Estimated by a model fitted to DFT

ML-estimated HSE06 gives zirconium substituting for carbon beside antimony substituting for carbon in 3C-SiC an energy lowering upon pairing, Sb_C(+1) + Zr_C(0) → Sb_C–Zr_C(+1) of 0.15 eV.
estimated HSE06 gives one Te atom in place of a host O atom paired with the Ga-on-Si substitution at nearest-neighbour distance in sinoite (Si2N2O) an energy released by the reaction Ga_Si(-1) + Te_O(+1) → Ga_Si–Te_O(0) of 1.51 eV.
ML-predicted HSE06 gives a complex of substitutional Sc on the Si sublattice and an extra, interstitial H atom in β-Si3N4 a reaction energy gain for Sc_Si(-1) + H_i(+1) → Sc_Si–H_i(0) of 1.23 eV.
surrogate HSE06 predicts that F on the O site next to Hf on the Mg site in rock-salt MgO has a defect-pair binding energy for F_O(+1) + Hf_Mg(0) + e⁻ → F_O–Hf_Mg(0) of 0.74 eV.
ML-predicted HSE06 gives Cu on the Hf site beside substitutional As on the Hf sublattice in monoclinic HfO2 a pair binding energy (As_Hf(+1) + Cu_Hf(-1) → As_Hf–Cu_Hf(0)) of 0.85 eV.
estimated HSE06 gives Na at an interstitial site in the first coordination shell of the Si vacancy in alpha-quartz SiO2 an energy lowering upon pairing, v_Si(-1) + Na_i(+1) → v_Si–Na_i(0) of 2.47 eV.
ML-estimated HSE06 gives one As atom in place of a host Hf atom and substitutional Ta on the Hf site side by side in HfZrO4 [Pc] (an ordered alloy) a binding energy (positive if they attract) (As_Hf(-3) + Ta_Hf(0) → As_Hf–Ta_Hf(-3)) of 0.34 eV.
ML-predicted HSE06 predicts that Ga on N's site next to Sc on Al's site in wurtzite AlN has a binding energy (positive if they attract) (Ga_N(0) + Sc_Al(0) → Ga_N–Sc_Al(0)) of 0.28 eV.
surrogate HSE06 predicts that the Hf_Be substitutional defect immediately neighbouring As occupying one Be site in wurtzite BeO has a binding energy of the neutral pair of 3.09 eV.
ML-estimated HSE06 gives the nearest-neighbour pair of C at an interstitial site and C substituting for Ga in wurtzite GaN a binding energy with pair and constituents neutral of 3.64 eV.
estimated HSE06 predicts that a complex of yttrium substituting for aluminum and a Co_i interstitial in α-Al2O3 [R-3c] has a charge-conserving binding energy for Y_Al(0) + Co_i(-1) + e⁻ → Y_Al–Co_i(-2) of 0.67 eV.
ML-predicted HSE06 predicts that the germanium vacancy beside a V_Ge vacancy in α-quartz GeO2 [P3121] has a binding energy with pair and constituents neutral of 2.2 eV.
ML-HSE06 predicts that a complex of Na on the Sn site and a Sr atom occupying a Sn site in rutile SnO2 has a neutral complex dissociation energy of 2.29 eV.
surrogate HSE06 predicts that niobium on the gallium site next to a gallium vacancy in β-Ga2O3 [C2/m] has an energy released by the reaction Nb_Ga(+2) + v_Ga(-1) → Nb_Ga–v_Ga(+1) of 1.51 eV.
surrogate HSE06 gives a complex of Be in place of one Zr atom and Ge in place of one Zr atom in monoclinic ZrO2 a stabilization energy of the pair in Be_Zr(0) + Ge_Zr(0) → Be_Zr–Ge_Zr(0) of 0.79 eV.
surrogate HSE06 gives aluminum substituting for cadmium paired with a Te_Cd substitution in zinc-blende CdTe [F-43m] a binding energy (positive if they attract) (Al_Cd(+1) + Te_Cd(0) → Al_Cd–Te_Cd(+1)) of 0.15 eV.
surrogate HSE06 gives substitutional selenium on the oxygen sublattice next to the oxygen vacancy in hexagonal La2O3 [P-3m1] a complex binding energy, Se_O(-1) + v_O(-2) → Se_O–v_O(-3) of 0.57 eV.
ML-HSE06 predicts that the Cl_i defect and substitutional Ge on the Ga site on neighbouring sites in zinc-blende GaSb has a charge-neutral pair binding energy of 0.75 eV.
estimated HSE06 predicts that In at a site normally held by Zn as a nearest neighbour of Te occupying one O site in wurtzite ZnO has a binding energy associated with In_Zn(+1) + Te_O(0) → In_Zn–Te_O(+1) of 0.01 eV.
ML-predicted HSE06 gives Sn on the In sublattice directly beside Ni substituting for In in zinc-blende InP a binding energy (attraction positive) for Ni_In(0) + Sn_In(+1) → Ni_In–Sn_In(+1) of 0.02 eV.
estimated HSE06 gives Cl on O's site next to Nb on Sr's site in antiferrodistortive SrTiO3 a binding energy (positive if they attract) (Cl_O(+1) + Nb_Sr(+2) → Cl_O–Nb_Sr(+3)) of 0.03 eV.
ML-predicted HSE06 predicts that interstitial Fe next to interstitial Li in diamond-cubic Ge has a stabilization energy of the pair in Fe_i(+1) + Li_i(+1) → Fe_i–Li_i(+2) of -0.11 eV.
surrogate HSE06 gives Be substituting for W and the W vacancy on neighbouring sites in 2H-WSe2 [P63/mmc] a binding energy (positive if they attract) (between neutral defects) of 1.64 eV.
estimated HSE06 predicts that Cu occupying one Zr site as a nearest neighbour of one Fe atom in an interstitial position in ZrSiO4 [I41/amd] has an energy gain upon Cu_Zr(-3) + Fe_i(0) → Cu_Zr–Fe_i(-3) of 0.78 eV.